Estimates from a network trained on simulations for materials that may not exist (not first-principles results)

AlCr2Bi3O12 (C2/m) | ML-r2SCAN+U (remark: without LO-TO splitting) | ω_max(Γ) 963 cm⁻¹
(110) cubic YMg surface (Pm-3m) | ML-RPBE | RPBE Ead(CO) -1.87 eV